These notes report only estimates from a machine-learned model of what the named methods would give, not calculations or measurements. Some random noise has been added.

For Ru_{Si}-O_{i} in diamond cubic elemental silicon (Fd-3m), the binding energy of the complex for neutral defects (positive means attraction) expected from ML-predicted HSE06 is 0.3 eV.
In ML-predicted HSE06, the capture energy (drop in energy on adding one neutral interstitial to the neutral cluster) associated with a monovacancy with one Te substituted in its first shell in Ge (germanium) with an extra vanadium atom between lattice sites attached is about 2.94 eV.
For one fluorine atom in an interstitial position bound to a complex of one vacancy and two Al on adjoining lattice sites in diamond-cubic Ge (Fd-3m) (remark: all defects neutral), the stepwise interstitial binding energy expected from ML-predicted HSE06 is 3.4 eV.
The short answer is that the ML-predicted HSE06 binding energy (positive if they attract) (between neutral defects) for H on Ge's site next to interstitial O in zinc-blende SiGe (F-43m, an ordered alloy) is 2.3 eV.
What does ML-predicted HSE06 give for the interstitial-to-cluster binding energy of the Zn_i defect held at the N2V complex in germanium (Ge) (remark: all defects neutral)? about 3.8 eV.
As for Ge-site Ba paired with Si-site Ba in zincblende SiGe (an ordered alloy), the pair binding energy (neutral pair from neutral constituents, positive if bound) with ML-predicted HSE06 comes out at about 2.4 eV.
Evaluating the binding energy (positive if they attract) (between neutral defects) for interstitial Al next to interstitial S in diamond-cubic Ge (Fd-3m) with ML-predicted HSE06 gives about 1.35 eV.
Q: What is the ML-predicted HSE06 overall cluster binding energy (all species neutral, positive when more stable than the fully separated parts) for the vacancy-centred Ge3SnV cluster in silicon? A: about 2.6 eV.
Question: For a pair made of a substitutional Zn dopant and an interstitial W atom in diamond-cubic Ge (Fd-3m), what is the E_bind for neutral pair from neutral constituents (energy cost of separating the pair) in ML-predicted HSE06? Answer: 1.9 eV.
For the stepwise interstitial binding energy of the defect in silicon-I made by adding an extra iron atom between lattice sites to a single N2V defect (remark: all defects neutral), ML-predicted HSE06 yields about 1.6 eV.
Applied to a complex of one vacancy and one P on adjoining lattice sites in diamond-cubic Ge (Fd-3m) after capturing a single titanium interstitial, ML-predicted HSE06 gives the sequential binding energy (energy with which the preformed neutral cluster holds one further neutral interstitial) as 3.4 eV.
The ML-predicted HSE06 pair binding energy for neutral defects (isolated defects minus complex) for an O–Pt defect pair (O_Ge–Pt_i) in α-germanium is 1.57 eV.
Estimated binding energy (positive if they attract) (between neutral defects) for Co on Ge's site next to interstitial Ag in zinc-blende SiGe (F-43m, an ordered alloy) (ML-predicted HSE06): about 1.5 eV.
At the ML-predicted HSE06 level, the association energy for neutral pair from neutral constituents (positive if bound) for a pair made of vanadium in an interstitial position and substitutional vanadium in Si is 2.3 eV.
The ML-predicted HSE06 pair binding energy for neutral defects (positive if bound) for substitutional Co paired with substitutional H in diamond cubic silicon is 1.7 eV.
For a defect pair of a substitutional Br dopant and a substitutional Se dopant in Si-I, the binding energy Eb (energy cost of separating the pair) for neutral defects expected from ML-predicted HSE06 is 2.3 eV.
